ML-r²SCAN predicts that SnTeO4 (C2/m) has a high-frequency dielectric constant ε∞ of 4.70.

ML-HSE06, on the structure from r2SCAN+rVV10 gives CuCrSe2 (P2) a high-frequency dielectric constant (HSE06) of 11.5.

ML-HSE predicts that Au4ZrS4 (I-42m) has a high-frequency dielectric constant ε∞ of 7.24.

ML-HSE gives Ra4AgF10 (R-3m) a high-frequency dielectric constant ε∞ of 2.56.